Within ML-r2SCAN+rVV10, Rb₂LiErAg₂PdCl₁₂ [Cm, No. 8] is found to have an E_form of -1.6 eV per atom.